Machine-learning estimates, not calculations

surrogate DFT-HSE06 run on 3C-SiC, hydrogen–manganese defect pair (H_i–Mn_i) finished: binding energy Eb (> 0 is attractive) for p-type limit, EF = Ev = -0.46 eV
ML-predicted DFT-HSE06 run on diamond cubic Si, hydrogen–sodium defect pair (H_i–Na_i) finished: binding energy Eb (> 0 is attractive) for H_i¹⁻ + Na_i¹⁺ -> (H_i-Na_i)⁰ = 1 eV
ML-predicted DFT-HSE06 run on BN in #216, tin–hydrogen defect pair (Sn_B–H_i) finished: binding energy Eb (> 0 is attractive) for neutral defects = 3.48 eV
ML-estimated DFT-HSE06 run on θ-Al2O3 in #12, vacancy–carbon defect pair (V_O–C_i) finished: binding energy Eb (> 0 is attractive) for V_O⁰ + C_i²⁻ -> (V_O-C_i)²⁻ = 1.52 eV
ML-DFT-HSE06 run on zinc-blende GaSb in F-43m, Ag on Ga's site next to Ga on Sb's site (remark: shallow levels aren't counted) finished: (2-/1-) charge transition level above the VBM = 0.34 eV
ML-predicted DFT-HSE06 run on monoclinic HfO2 in P21/c, Al on Hf's site next to Fe on Hf's site (remark: shallow levels aren't counted) finished: (3-/2-) charge transition level below the CBM = 2.12 eV
ML-DFT-HSE06 run on ZrHfO4 in #7, sodium–fluorine defect pair (Na_Zr–F_i), ordered alloy phase finished: binding energy Eb (> 0 is attractive) for neutral defects = 1.71 eV
estimated DFT-HSE06 run on wurtzite GaN in P63mc, vacancy of Ga next to interstitial N finished: binding energy Eb (> 0 is attractive) for V_Ga²⁻ + N_i⁰ -> (V_Ga-N_i)²⁻ = 3.19 eV
estimated DFT-HSE06 run on baddeleyite (ZrO2), copper–lithium defect pair (Cu_Zr–Li_i) (remark: shallow levels aren't counted) finished: (2-/1-) charge transition level above the VBM = 2.7 eV
ML-DFT-HSE06 run on diamond (C), phosphorus–potassium defect pair (P_C–K_i) (remark: shallow levels aren't counted) finished: (1+/2+) charge transition level above the VBM = 3.34 eV
ML-DFT-HSE06 run on c-In2O3, beryllium–tungsten defect pair (Be_In–W_In) finished: binding energy Eb (> 0 is attractive) for Be_In¹⁻ + W_In³⁺ -> (Be_In-W_In)²⁺ = 1.45 eV
estimated DFT-r2SCAN run on CdTe in F-43m, Be migration by the interstitial mechanism, zinc-blende, charge +2 finished: migration barrier = 0.66 eV
surrogate DFT-r2SCAN run on zircon-type ZrSiO4 in #141, chlorine–vacancy pair moving on the oxygen sublattice, singly positive finished: migration barrier = 4.16 eV
estimated DFT-HSE06 run on ZnGaInO4 in #10, cadmium–niobium defect pair (Cd_Zn–Nb_Zn), ordered alloy phase finished: binding energy Eb (> 0 is attractive) for neutral defects = 0.12 eV
ML-predicted DFT-HSE06 run on sphalerite (ZnS), titanium–chromium defect pair (Ti_Zn–Cr_i) (remark: shallow levels aren't counted) finished: (1+/2+) charge transition level above the VBM = 1.48 eV
ML-predicted DFT-HSE06 run on A-type La2O3, germanium–cobalt defect pair (Ge_La–Co_i) finished: binding energy Eb (> 0 is attractive) for Ge_La³⁻ + Co_i¹⁻ -> (Ge_La-Co_i)⁴⁻ = 1.05 eV
surrogate DFT-HSE06 run on ZB InP, phosphorus–lithium defect pair (P_In–Li_i) (remark: shallow levels aren't counted) finished: (1+/3+) charge transition level above the VBM = 0.48 eV
estimated DFT-HSE06 run on zinc-blende SiGe, arsenic–oxygen defect pair (As_Si–O_Ge), ordered alloy phase finished: binding energy Eb (> 0 is attractive) for As_Si¹⁺ + O_Ge²⁻ -> (As_Si-O_Ge)¹⁻ = 1.66 eV
ML-DFT-HSE06 run on anatase TiO2, arsenic–indium defect pair (As_O–In_Ti) (remark: shallow levels aren't counted) finished: (4+/6+) charge transition level above the VBM = 1.63 eV
ML-estimated DFT-r2SCAN run on wurtzite ZnO in #186, interstitial platinum diffusion, triply positive finished: migration barrier = 1.14 eV